All results below come from a machine-learned surrogate that estimates what the named method would give; none is a calculation or measurement. Some random noise has been added.

Checked the estimated HSE06 binding energy (cost of moving the two defects far apart, all species neutral) for the first-neighbour pair formed by Ni at a site normally held by Ge and the Be_Ge substitutional defect in Ge and got 0.0 eV.
Question: For the MgV complex in germanium after capturing the Ti interstitial, what is the incremental binding energy (separate cluster and interstitial minus the combined complex, all neutral) in estimated HSE06? Answer: 2.58 eV.
We report the estimated HSE06 neutral-pair binding energy for Br at a site normally held by O paired with the B_i defect at nearest-neighbour distance in SnO (P4/nmm) as -0.9 eV.
Density functional theory with estimated HSE06 puts the binding energy for Bi at a site normally held by Se and a single Cr adatom in adjacent positions in the monolayer MoSe2 lattice (remark: all defects neutral) at about 1.0 eV.
This section concerns the nearest-neighbour pair of an interstitial B atom and H substituting for O in θ-Al2O3, whose binding energy (energy released when two neutral defects form a neutral pair) in estimated HSE06 is 1.64 eV.
Property: relaxed adhesion energy (work per area to split the interface, minimized over which surface keeps the impurity); system: a film of Y(0001) on Ta-ended Ta2B(001) (CuAl2 structure) with H at 1.42 monolayer coverage at the interface (remark: not checked against measurements); estimated r2SCAN value: 2.1 J/m².
Here the bulk-to-interface segregation energy for a single In atom replacing Si where Rh meets Si(001) (remark: an idealized interface) is given by estimated r2SCAN as -1.4 eV.
What does estimated HSE06 give for the defect-pair binding energy of wurtzite GaN containing Br substituting for N and a single Zr atom replacing Ga as nearest neighbours (remark: all defects neutral)? about 0.6 eV.
For substitutional Ni on the N site with an extra Ag atom between lattice sites as its nearest neighbour in orthorhombic Si2N2O (remark: all defects neutral), the pairwise binding energy expected from estimated HSE06 is about 3.1 eV.
Using estimated HSE06, we find that the binding energy (energy released when two neutral defects form a neutral pair) for Ru at an interstitial site next to the H-on-O substitution in HfSiO4 is about 3.3 eV.
The estimated HSE06 value of the binding energy (neutral pair relative to its separate neutral parts, positive if bound) for ZrO2 (P21/c) with an interstitial Nb atom sitting right next to an interstitial O atom is 4.8 eV.
Method: estimated HSE06; property: pair binding strength (energy by which the neutral pair lies below its separate neutral constituents); structure: an adsorbed Pd atom immediately neighbouring a single Au adatom in monolayer MoS2; value: 1.9 eV.
If estimated HSE06 is used for Ta occupying one In site immediately neighbouring Pt at an interstitial site in bixbyite In2O3, the resulting association energy (energy released on pairing, with all species neutral) is 1.01 eV.
Estimated r2SCAN segregation energy (dopant energy at the best interface site minus that inside the semiconductor) for the Zn_i defect at the junction of Hf and Si(110) (remark: an idealized interface): -2.5 eV.
Checked the estimated r2SCAN+rVV10 separation energy per unit area (after relaxation, impurity kept on the side that minimizes the energy) for Sn(100)/C40-type TaSi2(10-11) with 11.7 Mg atoms per square nanometre between film and substrate (remark: this method has passed no lab check, and failed one on pairs that react) and got 1.6 J/m2.
The work of adhesion (energy per area to part the interface into relaxed surfaces, leaving the impurity where the energy is lower) for SiC(11-20) (4H structure) coated with Ga(010), with 0.25 ML of Mn at the boundary (remark: this method failed its lab check), according to estimated r2SCAN+rVV10, is about 2.4 J/m2.
